These calculated values have been blurred a little, so none is exact

With approximate HSE06, we obtain for C replacing a N atom beside C substituting for B in h-BN (space group P63/mmc) a ε(0/-1) referenced to the valence band edge of 4.7 eV.